CsLiCdAs2O7 [Pmc21] by ML-DFT (r2SCAN) -> cohesion energy 4.06 eV atom⁻¹
SrLaAgTe3 [Cmcm, no. 63] by ML-r2SCAN + SOC -> spin splitting of the valence band 0.00 meV
CdAl2SeS3 [P1] by ML-r2SCAN shifted to the HSE06 gap -> lowest photon energy with direct absorption coefficient α_dir ≥ 1 μm⁻¹ 3.78 eV
CdGa4As4Se [R3m, no. 160] by ML-DFT (r2SCAN) -> maximum thickness-shear electromechanical coupling coefficient k² 0.3 %
FrK2LaCl6 [R3, no. 146] by ML-r2SCAN+rVV10 shifted to the HSE06 gap -> n(E ⊥ c) at 589 nm 1.60
LiAgZnGeS4 [Pc, no. 7] by ML-hybrid DFT (HSE06) -> density 3.74 g/cm3
Sc4SbO3 [P6_3/mmc, no. 194] by ML-DFT (r2SCAN) -> B/G 1.97
Cu2SiSnO6 [P-1, no. 2], 300 K by ML-r2SCAN+rVV10 -> τ_median of heat-conducting phonons 12.1 ps
Cu3PdSe4 [P-43m, no. 215] by ML-r2SCAN+rVV10 -> logarithmic volume derivative of the magnetic moment 3.26
LaMg9Rh2 [Immm, no. 71] by ML-DFT (r2SCAN) -> light transmittance τv of a 10 nm layer 30.6 %
BaAs2O6 [C2, no. 5] by ML-r2SCAN+rVV10 shifted to the HSE06 gap -> static refractive index n(0) 1.71
CsTl3Sn [Cmcm] by ML-DFT (r2SCAN) -> interband contribution to ε2 at 2 eV 21.0